All values below are estimates from a machine-learned model of what the named method would give, not calculations or measurements. Some random noise has been added.

Question: For NbB(010) (CrB structure) coated with Mo(110), with O at 12.0 atoms per nm² at the boundary (remark: not checked against measurements), what is the relaxed interfacial work of separation in ML-predicted r2SCAN? Answer: 3.2 J/m².
The short answer is that the ML-predicted r2SCAN+rVV10 work of separation for aluminium diboride-type ScB2(10-11) covered first with C at 5.7 atoms per nm² and then with Au(001) (remark: this method has passed no lab check, and failed one on pairs that react) is about 1.8 J/m².
According to ML-predicted r2SCAN+rVV10, the separation energy per unit area (after relaxation, impurity kept on the side that minimizes the energy) for the Sn(100)/B-ended aluminium diboride-type ScB2(0001) boundary decorated with Zr at an areal density of 11.7 nm^-2 (remark: this method has passed no lab check, and failed one on pairs that react) equals 3.24 J/m².
The relaxed separation work (lower of the values for leaving the impurity on the film or on the substrate) obtained with ML-predicted r2SCAN for the Pb(111)/La2SiO5(100) (X1 oxyorthosilicate structure) junction incorporating B at 7.6 atoms per nm² (remark: not checked against measurements) is 0.74 J/m².
For sinoite-type Si2N2O(010) coated with Cu(001), with 1.0e15 S atoms per square centimetre at the boundary (remark: this method failed its lab check), the relaxed work of separation (impurity left on the energetically preferred surface) expected from ML-predicted r2SCAN+rVV10 is about 0.8 J/m².
Turning to Cu(001) in contact with corundum-type Al2O3(11-20) across an interface containing 7.0 atoms of Si per square nanometre (remark: this method failed a lab check: a work of adhesion's change between two substrates), the ML-predicted r2SCAN+rVV10 relaxed separation energy per unit area amounts to 1.32 J/m2.
In this work, the interfacial work of separation (both surfaces relaxed, impurity retained by the one that binds it more strongly) for the Al3Sc(111)/rutile-type IrO2(110) boundary decorated with F at 6.7 atoms per nm² (remark: not checked against measurements) at the ML-predicted r2SCAN level is about 3.1 J/m².
